Estimated by a model fitted to DFT

At the estimated HSE06 level, the Mg-on-Zr substitution directly beside the Li-on-Zr substitution in monoclinic ZrO2 (P21/c) shows a complex binding energy, Li_Zr(-1) + Mg_Zr(-2) → Li_Zr–Mg_Zr(-3) of 0.42 eV. According to surrogate HSE06, a nearest-neighbor pair of interstitial O and a Na_i interstitial in monoclinic HfO2 has a pair binding energy at total charge +1 of 0.27 eV. At the ML-predicted HSE06 level, one Ti atom in place of a host Ga atom immediately neighbouring F at an interstitial site in monoclinic Ga2O3 shows a binding energy of the complex formed via Ti_Ga(+1) + F_i(0) → Ti_Ga–F_i(+1) of 0.25 eV. According to estimated HSE06, the 1NN complex of Cu at an interstitial site with interstitial F in silicon has a complex binding energy with E_F at the valence band's top of -0.2 eV. According to ML-HSE06, an extra Mn atom between lattice sites in the first coordination shell of O occupying one C site in 4H-SiC (P63mc) has a binding energy associated with O_C(+2) + Mn_i(0) → O_C–Mn_i(+2) of 0.78 eV. At the ML-predicted HSE06 level, a complex of Mn substituting for Ga and S replacing a N atom in α-GaN shows a binding energy of the 0 complex of 0.85 eV. According to ML-predicted HSE06, the Al_Ga-Si_Ga pair in cubic GaAs has a complex binding energy with E_F at mid-gap of -0.02 eV. At the surrogate HSE06 level, the Hf vacancy beside Sr on the Hf site in HfZrO4 (Pc) (an ordered alloy) shows a charge-neutral pair binding energy of 1.74 eV. At the surrogate HSE06 level, Na on Si's site next to a vacancy of O in α-quartz SiO2 (P3221) shows an association energy for Na_Si(-1) + v_O(+2) → Na_Si–v_O(+1) of 5.67 eV. At the surrogate HSE06 level, Te on the Ge sublattice and a single C atom replacing Ge side by side in Ge-I shows a binding energy (positive if they attract) (Fermi level at mid-gap) of -0.21 eV. According to estimated HSE06, the nearest-neighbour configuration of Nb on the Ca sublattice and substitutional La on the Ca site in fluorite CaF2 has a fixed-charge binding energy for La_Ca(+1) + Nb_Ca(0) → La_Ca–Nb_Ca(+1) of 0.27 eV. At the estimated HSE06 level, Zr replacing a Sn atom beside F at an O site in rutile SnO2 (P42/mnm) shows a binding energy (positive if they attract) (F_O(+1) + Zr_Sn(0) → F_O–Zr_Sn(+1)) of 0.18 eV.